Estimated by a model fitted to DFT

With ML-HSE06, we obtain for the nearest-neighbour pair of substitutional La on the Si site and the N-on-C substitution in 3C-SiC a charge-conserving binding energy for La_Si(-1) + N_C(+1) → La_Si–N_C(0) of 1.61 eV.

With ML-predicted r2SCAN, we obtain for Mn_Hf bound to a nearest-neighbour Hf vacancy carrying total charge -3 in HfO2 in P21/c (monoclinic) a long-range migration barrier of 2.97 eV.